Surrogate-model predictions

compound & functional & remark & result \\
\hline
Li (110) in contact with NiSi$_{2}$ (110) & ML-predicted r²SCAN+rVV10 & this method has passed no lab check, and failed one on pairs that react & ideal work of separation (W$_{sep}$) 2.03 J m⁻² \\
cubic MgAg (100) on top of tetragonal Ir$_{3}$Si (001) & ML-predicted r²SCAN+rVV10 & - & separation work 3.49 J m⁻² \\